Pm-3m HoTl(100) on Im-3m Fe(110), fit 2 | ML-r²SCAN+rVV10 (remark: this method failed a lab check) | work of separation W_sep 3.42 J/m2
P-6m2 MoC(10-10) on Fd-3m Si(111) | ML-r²SCAN+rVV10 (remark: this method failed a lab check) | work of separation W_sep 3.43 J/m2
BaCu4S3(011) (Cmcm)/RbI(100) (Fm-3m) junction | ML-r²SCAN+rVV10 (remark: this method failed a lab check) | work of separation W_sep 0.38 J/m2
SrMg(110) (Pm-3m)/Nb5Te4(110) (I4/m) junction | ML-r²SCAN+rVV10 (remark: this method failed a lab check) | work of separation W_sep 1.12 J/m2
Pm-3m ScPd3(110) on Pnma Ca3SnS(110) | ML-r²SCAN+rVV10 (remark: this method failed a lab check) | work of separation W_sep 2.34 J/m2
AgCuS(010) (Cmcm)/LaAlO3(01-12) (R-3c) junction | ML-r²SCAN+rVV10 (remark: this method failed a lab check) | work of separation W_sep 1.07 J/m2
Pm-3m Ca3SnO(100) on P-3m1 Sm2O2S(0001) | ML-r²SCAN+rVV10 (remark: this method failed a lab check) | work of separation W_sep 0.86 J/m2
La10Si8O3(10-10) (P6/mmm)/MgSe2(100) (Pa-3) junction | ML-r²SCAN+rVV10 (remark: this method failed a lab check) | work of separation W_sep 2.15 J/m2